Predictions of a model fitted to DFT for known or invented materials (not first-principles results):

Q: What does ML-r²SCAN give for Ir2NbPt (P4/mmm)?
A: The interband ε2 (2 eV) is 39.5.

Task: estimate the ML-r²SCAN result for La7Ag (P-6m2).
Answer: interband ε2 (2 eV) 22.2

Q: What does ML-r²SCAN give for CaCuGaSr (Amm2)?
A: The interband ε2 (2 eV) is 9.0.

Q: What does ML-r²SCAN give for Cu9Sr2Y (R-3m)?
A: The interband ε2 (2 eV) is 10.1.

Task: estimate the ML-r2SCAN+rVV10 result for BiLa4Te3 (R-3m).
Answer: interband ε2 (2 eV) 4.84

Q: What does ML-r²SCAN give for Cu2In5Pd3 (Ibam)?
A: The interband ε2 (2 eV) is 16.1.

Task: estimate the ML-r²SCAN result for Mn2AsTe (R-3m).
Answer: interband ε2 (2 eV) 11.6

Task: estimate the ML-r²SCAN result for Ni3Y2 (Immm).
Answer: interband ε2 (2 eV) 22.1

Task: estimate the ML-r²SCAN result for InMgZn4 (F-43m).
Answer: interband ε2 (2 eV) 13.6

Task: estimate the ML-r²SCAN result for AuBaCaMg (Amm2).
Answer: interband ε2 (2 eV) 9.2

Task: estimate the ML-r²SCAN result for RuSnVZr (F-43m).
Answer: interband ε2 (2 eV) 21.7

Task: estimate the ML-r²SCAN result for YTmAl8Cu2Ni2 (P4/mmm).
Answer: interband ε2 (2 eV) 19.1

Task: estimate the ML-r²SCAN result for MnMoPd2 (P4/mmm).
Answer: interband ε2 (2 eV) 30.3

Task: estimate the ML-r²SCAN result for Ag6Au5Ni3Sb (Cmmm).
Answer: interband ε2 (2 eV) 15.9

Task: estimate the ML-r²SCAN result for IrNi5Sn2 (Pbam).
Answer: interband ε2 (2 eV) 24.8

Task: estimate the ML-r²SCAN result for BaCoGe3Sr (Fmmm).
Answer: interband ε2 (2 eV) 11.6